# Values estimated by a neural network for materials that may not exist (not first-principles results)

compound	symmetry	system	theory	remark	result
melt-quenched amorphous Al0.57Sr0.27Ti0.16O1.45	-	-	ML-r2SCAN+rVV10	a learned potential made the glass	ρ 3.54 g/cc
NaAlF4(010)/RuSb2(010) heterojunction	-	-	ML-r2SCAN+rVV10 with HSE06 band edges	-	hole barrier from NaAlF4 into RuSb2 -4.47 eV
ordered Mg0.2Hg0.8S	I-4m2, tetragonal	Br_i center	an ML model of the study of a defect (r2SCAN+rVV10, against HSE06's band edges)	further charges may be stable	formation energy of the defect with the Fermi level at mid-gap, under growth conditions that favour it 1.51 eV
Ba2PdGe	R3m	-	ML-r2SCAN+rVV10	-	predicted band gap E_g 0.00 eV
In0.9375Ga0.0625As/AlAs0.125Sb0.875 on InP(001)	-	-	ML-HSE06 with spin–orbit coupling	this method failed a lab check	electron barrier from In0.9375Ga0.0625As into AlAs0.125Sb0.875 1.06 eV
(001)-oriented B2 Fe4 Mn1 Rh1 surface	I4/mcm, tetragonal	-	ML-RPBE	-	RPBE-calculated hydrogen adsorption energy ΔE_H* -0.41 eV
melt-quenched amorphous Ta0.53Lu0.24Ti0.23O2.15	-	-	ML-DFT (r2SCAN)	a learned potential made the glass	dielectric constant κ (static) 19.1
a-InYO3/InGaP2 interface	-	-	ML-r2SCAN with hybrid band edges	a learned potential made the glass; this method failed a lab check	electron barrier height -0.14 eV
Hg0.5Cd0.5S/In0.1875Al0.75Ga0.0625As0.8125Sb0.1875 on InP(110)	-	-	ML-HSE06 with spin–orbit coupling	this method failed a lab check	hole barrier from Hg0.5Cd0.5S into In0.1875Al0.75Ga0.0625As0.8125Sb0.1875 -0.85 eV
Mg1 S1	P4_2/n, tetragonal	S_i center	ML-r2SCAN with HSE06 band edges	further charges may be stable	ε(-/0) − E_v 3.07 eV
Cs2AgSn2	Cmcm	(010) surface	ML-r2SCAN+rVV10	-	surface formation energy 0.21 J/m²
O-terminated diamond(001)–Nb3Os interface	-	-	ML-r2SCAN with HSE06 band edges	this method failed a lab check	electron Schottky barrier 3.47 eV
Al1 Ca1 F6 K1	Imma, orthorhombic	H_i center, in the growth environment that most promotes this defect	ML-r2SCAN with HSE06 band edges	further charges may be stable	defect formation energy E^f for a mid-gap Fermi level 1.37 eV
B13 Ca3 Fe6 V1	R-3m, rhombohedral	-	ML-DFT (r2SCAN)	-	mean linear CTE at 300 K 7.4 ppm/K
Pt3Ca gate on a-HfO2	-	-	ML-DFT (r2SCAN)	a learned potential made the glass	ideal work of separation with unrelaxed surfaces 2.40 J/m²
YbAG (Yb3Al5O12)	-	-	ML-r2SCANh	-	optical dielectric constant 3.31